formula & method & unrelaxed work of separation W$_{sep}$ [J m-2] \\
\hline
monolayer MoSSe (Se side down) on NiTe2 & ML-r2SCAN+rVV10 & 0.30 \\